- amorphous Mg0.6Nb0.4O1.16N0.29 on 4H-SiC: ML-r2SCAN with hybrid band edges (remark: a learned potential made the glass; this method failed a lab check) conduction-band offset ΔE<sub>c</sub> (barrier for electrons) -0.45 eV
- interface between a-Ge<sub>0.6</sub>Lu<sub>0.4</sub>O<sub>2</sub> and GaN: ML-r2SCAN with hybrid band edges (remark: a learned potential made the glass; this method failed a lab check) conduction-band offset ΔE<sub>c</sub> (barrier for electrons) 1.28 eV
- interface between a-Ho<sub>0.6</sub>Hf<sub>0.4</sub>O<sub>1.7</sub> and GaN: ML-r2SCAN with hybrid band edges (remark: a learned potential made the glass; this method failed a lab check; 4f levels left out) conduction-band offset ΔE<sub>c</sub> (barrier for electrons) 1.62 eV
- interface between a-GaO<sub>0.33</sub>N<sub>0.78</sub> and 4H-SiC: ML-r2SCAN with hybrid band edges (remark: a learned potential made the glass; this method failed a lab check) conduction-band offset ΔE<sub>c</sub> (barrier for electrons) -1.13 eV
- interface between a-Si<sub>0.6</sub>Dy<sub>0.4</sub>O<sub>1.54</sub>N<sub>0.17</sub> and Ge: ML-r2SCAN with hybrid band edges (remark: a learned potential made the glass; this method failed a lab check; 4f levels left out) conduction-band offset ΔE<sub>c</sub> (barrier for electrons) 3.38 eV
- interface between a-Zr<sub>0.8</sub>Ge<sub>0.2</sub>O<sub>2</sub> and 4H-SiC: ML-r2SCAN with hybrid band edges (remark: a learned potential made the glass; this method failed a lab check) conduction-band offset ΔE<sub>c</sub> (barrier for electrons) 0.55 eV
- interface between a-DyO<sub>0.33</sub>N<sub>0.78</sub> and Ge<sub>7</sub>Sn: ML-r2SCAN with hybrid band edges (remark: a learned potential made the glass; this method failed a lab check; 4f levels left out) conduction-band offset ΔE<sub>c</sub> (barrier for electrons) 1.50 eV
- interface between a-Si<sub>0.7</sub>Hf<sub>0.3</sub>O<sub>1.71</sub>P<sub>0.19</sub> and 4H-SiC: ML-r2SCAN with hybrid band edges (remark: a learned potential made the glass; this method failed a lab check) conduction-band offset ΔE<sub>c</sub> (barrier for electrons) 2.49 eV
- amorphous Y0.8Mg0.2O1.4 on InGaP2: ML-r2SCAN with hybrid band edges (remark: a learned potential made the glass; this method failed a lab check) conduction-band offset ΔE<sub>c</sub> (barrier for electrons) 1.67 eV
- interface between a-Mg<sub>0.9</sub>Al<sub>0.1</sub>O<sub>1.05</sub> and SiGe: ML-r2SCAN with hybrid band edges (remark: a learned potential made the glass; this method failed a lab check) conduction-band offset ΔE<sub>c</sub> (barrier for electrons) 1.83 eV
- interface between a-Sc<sub>0.5</sub>Hf<sub>0.5</sub>O<sub>1.27</sub>N<sub>0.32</sub> and monolayer MoSe<sub>2</sub>: ML-r2SCAN with hybrid band edges (remark: a learned potential made the glass; this method failed a lab check) conduction-band offset ΔE<sub>c</sub> (barrier for electrons) 1.94 eV
- interface between a-La<sub>0.8</sub>Lu<sub>0.2</sub>O<sub>1.29</sub>N<sub>0.14</sub> and GaN: ML-r2SCAN with hybrid band edges (remark: a learned potential made the glass; this method failed a lab check) conduction-band offset ΔE<sub>c</sub> (barrier for electrons) 1.23 eV
- interface between a-B<sub>0.8</sub>Ba<sub>0.2</sub>O<sub>1.02</sub>N<sub>0.25</sub> and GaN: ML-r2SCAN with hybrid band edges (remark: a learned potential made the glass; this method failed a lab check) conduction-band offset ΔE<sub>c</sub> (barrier for electrons) 3.17 eV
- interface between a-Hf<sub>0.6</sub>Er<sub>0.4</sub>O<sub>1.8</sub> and monolayer WS<sub>2</sub>: ML-r2SCAN with hybrid band edges (remark: a learned potential made the glass; this method failed a lab check; 4f levels left out) conduction-band offset ΔE<sub>c</sub> (barrier for electrons) 2.52 eV
- interface between a-Al<sub>0.5</sub>Sn<sub>0.5</sub>O<sub>1.5</sub>N<sub>0.17</sub> and GaSb: ML-r2SCAN with hybrid band edges (remark: a learned potential made the glass; this method failed a lab check) conduction-band offset ΔE<sub>c</sub> (barrier for electrons) 0.07 eV
- interface between a-Be<sub>0.7</sub>Sr<sub>0.3</sub>O and monolayer WSe<sub>2</sub>: ML-r2SCAN with hybrid band edges (remark: a learned potential made the glass; this method failed a lab check) conduction-band offset ΔE<sub>c</sub> (barrier for electrons) 3.22 eV
- interface between a-Be<sub>0.8</sub>Ta<sub>0.2</sub>O<sub>1.3</sub> and GaN: ML-r2SCAN with hybrid band edges (remark: a learned potential made the glass; this method failed a lab check) conduction-band offset ΔE<sub>c</sub> (barrier for electrons) 2.14 eV
- amorphous Si2N2O9 on InGaP2: ML-r2SCAN with hybrid band edges (remark: a learned potential made the glass; this method failed a lab check) conduction-band offset ΔE<sub>c</sub> (barrier for electrons) 2.71 eV
- amorphous Y0.6Cd0.4O1.3 on GaN: ML-r2SCAN with hybrid band edges (remark: a learned potential made the glass; this method failed a lab check) conduction-band offset ΔE<sub>c</sub> (barrier for electrons) -0.27 eV
- interface between a-AlO<sub>1.09</sub>N<sub>0.27</sub> and Ga<sub>2</sub>AsP: ML-r2SCAN with hybrid band edges (remark: a learned potential made the glass; this method failed a lab check) conduction-band offset ΔE<sub>c</sub> (barrier for electrons) 1.58 eV
- interface between a-In<sub>0.9</sub>Ta<sub>0.1</sub>O<sub>1.6</sub> and 4H-SiC: ML-r2SCAN with hybrid band edges (remark: a learned potential made the glass; this method failed a lab check) conduction-band offset ΔE<sub>c</sub> (barrier for electrons) -1.85 eV
- interface between a-Ra<sub>2</sub>P<sub>2</sub>O<sub>7</sub> and GaN: ML-r2SCAN with hybrid band edges (remark: a learned potential made the glass; this method failed a lab check) conduction-band offset ΔE<sub>c</sub> (barrier for electrons) 2.76 eV
- amorphous Ba0.8Be0.2O1 on Si: ML-r2SCAN with hybrid band edges (remark: a learned potential made the glass; this method failed a lab check) conduction-band offset ΔE<sub>c</sub> (barrier for electrons) 0.98 eV
- amorphous Sc0.6Sn0.4O1.7 on InAs: ML-r2SCAN with hybrid band edges (remark: a learned potential made the glass; this method failed a lab check) conduction-band offset ΔE<sub>c</sub> (barrier for electrons) 1.93 eV
- interface between a-Ti<sub>0.8</sub>N<sub>0.2</sub>O<sub>2.1</sub> and GaN: ML-r2SCAN with hybrid band edges (remark: a learned potential made the glass; this method failed a lab check) conduction-band offset ΔE<sub>c</sub> (barrier for electrons) 0.70 eV
- interface between a-GaO<sub>1.09</sub>N<sub>0.27</sub> and GaN: ML-r2SCAN with hybrid band edges (remark: a learned potential made the glass; this method failed a lab check) conduction-band offset ΔE<sub>c</sub> (barrier for electrons) 0.17 eV
- amorphous Nd0.6P0.4O1.16N0.5 on GaN: ML-r2SCAN with hybrid band edges (remark: a learned potential made the glass; this method failed a lab check; 4f levels left out) conduction-band offset ΔE<sub>c</sub> (barrier for electrons) 2.15 eV
- interface between a-Lu<sub>0.6</sub>Zr<sub>0.4</sub>Se<sub>1.7</sub> and 4H-SiC: ML-r2SCAN with hybrid band edges (remark: a learned potential made the glass; this method failed a lab check) conduction-band offset ΔE<sub>c</sub> (barrier for electrons) 0.10 eV
- interface between a-Al<sub>2</sub>Ca<sub>2</sub>O<sub>5</sub> and monolayer MoS<sub>2</sub>: ML-r2SCAN with hybrid band edges (remark: a learned potential made the glass; this method failed a lab check) conduction-band offset ΔE<sub>c</sub> (barrier for electrons) 3.32 eV
- interface between a-Pr<sub>0.7</sub>Zr<sub>0.3</sub>O<sub>1.2</sub>N<sub>0.3</sub> and 4H-SiC: ML-r2SCAN with hybrid band edges (remark: a learned potential made the glass; this method failed a lab check; 4f levels left out) conduction-band offset ΔE<sub>c</sub> (barrier for electrons) -0.04 eV
- interface between a-Lu<sub>0.5</sub>Ti<sub>0.5</sub>O<sub>1.5</sub>N<sub>0.17</sub> and 3C-SiC: ML-r2SCAN with hybrid band edges (remark: a learned potential made the glass; this method failed a lab check) conduction-band offset ΔE<sub>c</sub> (barrier for electrons) 1.49 eV
- interface between a-BeO and InAlAs<sub>2</sub>: ML-r2SCAN with hybrid band edges (remark: a learned potential made the glass; this method failed a lab check) conduction-band offset ΔE<sub>c</sub> (barrier for electrons) 3.18 eV